Estimates, from a fitted model

Ti3AgPt6 intermetallic sample notes — ML-estimated melting point should be 1860 K.
Table 1. Selected properties of Ca5TiCl6O4. ML-estimated band gap: 3.64 eV
So the ML-estimated a lattice parameter of the lithium scandium gold oxide LiSc2Au3O8 (space group F-43m) is 5.983 Å.
What's the ML-estimated melting point of FeBi2F9? It's 815 K.
Likewise, the cesium magnesium arsenide CsMgAs possesses an ML-estimated room-temperature thermal conductivity of 3.09 W/(m K).
the lithium hafnium sulfide LiHfS2 (R-3m) shows an ML-estimated average volume per atom of around 17.2 Å³/atom.
The ML-estimated polycrystalline shear modulus characteristic of Al6P is 46.1 gigapascals.
Datasheet — the copper molybdenum rhodium sulfide CuMo2Rh2S8
ML-estimated highest phonon frequency ........ 469 cm⁻¹
The room-temperature ML-estimated band gap in the cerium cadmium gallium phosphide CeCd3GaP4 is 0.41 eV.
The tabulated ML-estimated thermionic work function of the vanadium germanide VGe2 is 4.45 electronvolts.
Subject: Mn5V3S12F ML-estimated band gap
Hi, the value is 0.81 electronvolts.
The ML-estimated thermal conductivity of CrAsSe3 (room temperature) is 0.87 W/(m K).
CsKI2; ML-estimated energy gap; 5.33 eV
In contrast, the potassium yttrium oxide KYO2 has an ML-estimated highest phonon frequency ω_max of 451 cm⁻¹.
the gallium iron manganese boride GaFe0.78Mn1.22B2 displays an ML-estimated Debye characteristic temperature of 527 K.
As discussed, the ML-estimated formation enthalpy of NPd7 is -0.04 eV/atom.